Machine-learning estimates, not calculations

surrogate r2SCAN+rVV10 predicts that the Al(110) [Fm-3m]/CuGaTe2(110) [I-42d] interface (remark: this method failed a lab check: work of separation) has a work of separation of 0.81 J/m².

surrogate r2SCAN+rVV10 predicts that the TiAl3(001) [I4/mmm]/BeSe(100) [F-43m] interface (remark: this method failed a lab check: work of separation) has a work of separation of 2.12 J/m².

surrogate r2SCAN+rVV10 gives the V2AlC(0001) [P63/mmc]/PbTi3O7(001) [P21/m] interface (remark: this method failed a lab check: work of separation) a work of separation of 2.97 J/m².

surrogate r2SCAN+rVV10 predicts that the TaB(111) [Cmcm]/TaN(10-10) [P-62m] interface has a work of separation of 4.4 J/m².

surrogate r2SCAN+rVV10 gives Pm-3m VRh3(110) on R-3c InF3(10-14) (remark: this method failed a lab check: work of separation) a work of separation of 2.28 J/m².

surrogate r2SCAN+rVV10 predicts that the WN(10-10) [P-6m2]/MgMoN2(0001) [P63/mmc] interface (remark: this method failed a lab check: work of separation) has a work of separation of 2.29 J/m².

surrogate r2SCAN+rVV10 gives the Al-ended Ti2AlN(0001) (211 MAX type)–Ir(001) interface (remark: this method has passed no lab check, and failed one on pairs that react) a work of separation of 5.73 J/m².

surrogate r2SCAN+rVV10 predicts that the TiTc(110) [Pm-3m]/Co(0001) [P63/mmc] interface has a work of separation of 4.89 J/m².

surrogate r2SCAN+rVV10 gives the FeNi(101) [P4/mmm]/SrCl2(111) [Fm-3m] interface (remark: this method failed a lab check: work of separation) a work of separation of 0.66 J/m².

surrogate r2SCAN+rVV10 predicts that the TaGe2(0001) [P6222]/GeF2(011) [P212121] interface (remark: this method failed a lab check: work of separation) has a work of separation of 1.09 J/m².

surrogate r2SCAN+rVV10 predicts that the Sr2PdO3(001) [Immm]/NaHoS2(0001) [R-3m] interface has a work of separation of 0.81 J/m².

surrogate r2SCAN+rVV10 predicts that Sc(0001) on YB-ended YB2(11−21) (aluminium diboride structure) (remark: this method has passed no lab check, and failed one on pairs that react) has a work of separation of 3.18 J/m².